ML estimates for materials that may not exist

Formula	Space group	Functional	Slope of ln(magnetic moment) vs. ln(volume)
Mn4Zn3	P6/mmm	ML-r²SCAN	0.61
Ba6Cu4Sb4WO22	P-1, No. 2	ML-r²SCAN	0.11
Co6Tc6C	Fd-3m, No. 227	ML-r²SCAN	1.63
MnScAsO	P4/nmm, No. 129	ML-r²SCAN	0.51
Au4Co2AlLa4Li4	Cm, No. 8	ML-r²SCAN	1.50
EuLiAs2P2O12	C2/c, No. 15	ML-r²SCAN	0.11
CoGdSi3	I4mm, No. 107	ML-r²SCAN	0.08
Sr4LaCo5O15	C2	ML-r2SCAN+U	0.40